Please note that all values here are machine-learned estimates of the indicated method's results, not actual calculations or measurements. Some random noise has been added.

The value we adopt for the estimated HSE06 E_bind (neutral defects, energy released on pairing) of interstitial Nb next to interstitial W in alpha-SnO (P4/nmm) is 0.02 eV.
Note on interstitial Al next to interstitial O in diamond-cubic Ge (Fd-3m): binding energy of the complex for neutral defects (energy released on pairing) with estimated HSE06 is about 1.4 eV.
We report the estimated HSE06 overall cluster binding energy (all species neutral, positive when more stable than the fully separated parts) for a vacancy decorated with one Sb and one Sn on adjacent substitutional sites in diamond-cubic Ge as 2.24 eV.
In the case of the Zn$_{\mathrm{i}}$-Cr$_{\mathrm{Si}}$ complex in quartz (SiO$_2$) (P3$_2$21), the pair binding energy (isolated defects minus complex) for neutral pair from neutral constituents from estimated HSE06 is 5.04 eV.
Here the work of separation (relaxed separated slabs minus the joined interface, per unit area, with the impurity on its preferred side) for the Rh(111)/Ni2B(101) boundary decorated with 9.4 atoms of nitrogen per square nanometre (remark: this method has passed no lab check, and failed one on pairs that react) is given by estimated r2SCAN+rVV10 as 3.0 J m-2.
The estimated HSE06 number for the binding energy (positive if they attract) (between neutral defects) of the $\mathrm{P_{Sn}}$-$\mathrm{Cu_{Sn}}$ complex in α-stannous oxide is 0.5 eV.
For Ir(111) in contact with OsB2(110) across an interface containing 6.0e14 atoms/cm² of boron (remark: not checked against measurements), the estimated r2SCAN relaxed separation work (lower of the values for leaving the impurity on the film or on the substrate) is 2.8 J m-2.
Property: binding energy (positive if they attract) (between neutral defects); system: the gallium-tungsten pair (GaSi–WGe) in zinc-blende Si0.5Ge0.5 (atomically ordered alloy); estimated HSE06 value: -0.18 eV.
We consider Sn(100) bonded to W2C(111) with an amount of sulfur equivalent to 2/3 ML in between (remark: not checked against measurements), for which the estimated r2SCAN relaxed interfacial work of separation is 0.4 J m-2.
With exchange and correlation described by estimated r2SCAN, the segregation energy (dopant energy at the best interface site minus that inside the semiconductor) for magnesium on a host lattice site where VIr meets Si(001) (remark: an idealized interface) is about -3.8 eV.
In the case of the AgMg(110)/TiSi-ended Ti5Si3(10-11) interface with phosphorus at a dose of 8.2e14 cm^-2 (remark: this method has passed no lab check, and failed one on pairs that react), the relaxed work of separation (impurity left on the energetically preferred surface) from estimated r2SCAN+rVV10 is 1.5 J m-2.
The estimated r2SCAN interface segregation energy (referenced to the dopant inside the semiconductor, negative if the best interface site attracts it) for interstitial oxygen sitting between the Mo3Si (A15) film and the Ge(111) surface (remark: an idealized interface) is -0.5 eV.
